# Machine-learning estimates for materials that may not exist (not simulated directly)

ML-r2SCAN+rVV10 predicts that the (010) CsScUSe5 surface (Cmcm, No. 63) (from the bulk band edges) has an ionization potential of 3.45 eV.
ML-r2SCAN meta-GGA predicts that CrAs7(CO3)16 (P-1) has a formation energy of -1.30 eV/atom.
ML-r2SCAN meta-GGA predicts that the (100) Ir2OsTe6 surface (Pnma, No. 62) has an ionization potential of 4.85 eV.
ML-r2SCAN+rVV10 predicts that CoAu2Te5 (C2/c, No. 15) has a bulk modulus of 55 GPa.
ML-r2SCAN+U gives the (-111) CrGaFe2F10 surface (P-1, No. 2) an ionization potential of 5.86 eV.
ML-r2SCAN meta-GGA predicts that Sr6YZr11N8 (C2, No. 5) has a shear modulus of 36.1 GPa.
ML-r2SCAN+rVV10 gives amorphous Nb93Ti7 oxide (remark: a learned potential made the glass) a formation energy of -2.86 eV/atom.
ML-r2SCAN+rVV10 predicts that Mo(110) on TaN-ended TaN(0001) (ε-TaN structure) (remark: this method failed a lab check) has a work of separation of 3.95 J/m².
ML-HSE06 + spin-orbit coupling predicts that the InxGa1−xP (x = 0.5)–indium phosphide heterointerface, strained to InP (001) (remark: this method failed a lab check) has an electron barrier from the first layer into the second of -0.18 eV.
ML-r2SCAN+rVV10 gives amorphous (TiO2)0.63(Ta2O5)0.26(Al2O3)0.11 (remark: a learned potential made the glass) a formation energy of -3.16 eV/atom.
ML-r2SCAN meta-GGA gives a dilute Si impurity in fcc metallic rhodium a heat of solution from its element of -1.57 eV.
an ML model of a dielectric-dependent hybrid + spin-orbit coupling predicts that β-Ga2O3/β-Al0.25In0.5Ga1.25O3 on β-Ga2O3(001) (remark: this method failed a lab check) has an electron barrier from the first layer into the second of -0.20 eV.
ML-HSE06 hybrid DFT predicts that Mg11Rh4Tl9 (Cmmm) has a predicted band gap of 0.00 eV.
ML-r2SCAN meta-GGA predicts that LaSm3O6 (Cm, No. 8) has a shear modulus of 54 GPa.
ML-r2SCAN with HSE06's shift gives amorphous Ge25Si42S33 (remark: a learned potential made the glass; this method failed a lab check) a predicted Tauc gap of 1.24 eV.
ML-r2SCAN meta-GGA gives ScNi2 (Fd-3m, No. 227) a formation energy of -0.48 eV/atom.
ML-r2SCAN+rVV10 with HSE06 band edges predicts that the cubic hafnium oxide (111)/orthorhombic Bi2TeO5 (100) interface has a valence offset (film less substrate) of -0.81 eV.
ML-r2SCAN+rVV10 with HSE06 band edges predicts that the antimony (0001)/single-layer antimony telluride junction (remark: this method failed a lab check) has an electron barrier of -0.22 eV.
ML-r2SCAN meta-GGA gives Cr2Ir2N (P63/mmc) a shear modulus of 185 GPa.
ML-HSE06 hybrid DFT predicts that PbZnO2(OH)2 (P21/c, No. 14) has a predicted band gap of 1.79 eV.
ML-r2SCAN meta-GGA predicts that YZr7Pd21Rh3 (Pm-3m) has a mean linear thermal expansion at 300 K of 10.2 ppm/K.
ML-RPBE predicts that the (001) Al7ZnCd7Ag7Te23 surface (Cm, No. 8) has an adsorption energy of H by RPBE of 0.38 eV.
ML-RPBE predicts that the (102) HgZn3Te4 surface (I-42m, No. 121) has an adsorption energy of N by RPBE of 2.41 eV.
ML-r2SCAN+rVV10 predicts that amorphous Ge9Si16As15Se60 (remark: a learned potential made the glass) has a Young's modulus of 13.9 GPa.